A fitted model's guesses for known or invented materials (not simulated directly)

compound; symmetry; theory; remark; result
Sc7SrO4; R3m, #160; ML-r²SCAN; -; formation energy from the elements -2.06 eV/atom
hexagonal SrP (10-10) covered by orthorhombic LaScO3 (100); -; ML-r²SCAN+rVV10; this method failed a lab check; work of separation W_sep 1.35 J m⁻²